Properties predicted by machine learning for materials that may not exist (not simulated directly)

Calculations on monoclinic PtP2 (platinum diphosphide) in C2/c, No. 15 with ML-DFT-r2SCAN (remark: without LO-TO splitting) yield an ω_max(Γ) of 497 cm^-1. With ML-r²SCAN+U, we obtain for tetragonal CoF6MnNi in P42nm, No. 102 (remark: without LO-TO splitting) an ω_max(Γ) of 514 cm^-1. Calculations on Mg2Al4Ti5O18 in Cccm with ML-DFT-r2SCAN (remark: without LO-TO splitting) yield an ω_max(Γ) of 931 cm^-1. With ML-DFT-r2SCAN, we obtain for trigonal AsGaHK in P3m1, No. 156 (remark: without LO-TO splitting) an ω_max(Γ) of 1612 cm^-1. Calculations on monoclinic CFeO4Tl in C2/c, No. 15 with ML-r²SCAN+U (remark: without LO-TO splitting) yield an ω_max(Γ) of 1453 cm^-1. Calculations on triclinic N2O11Zr7 in P1, No. 1 with ML-DFT-r2SCAN (remark: without LO-TO splitting) yield an ω_max(Γ) of 778 cm^-1. Calculations on monoclinic BiCFN2 in P21/m, No. 11 with ML-DFT-r2SCAN (remark: without LO-TO splitting) yield an ω_max(Γ) of 2044 cm^-1. Calculations on monoclinic BiGaSe3 in P21/m, No. 11 with ML-r²SCAN+rVV10 (remark: without LO-TO splitting) yield an ω_max(Γ) of 283 cm^-1.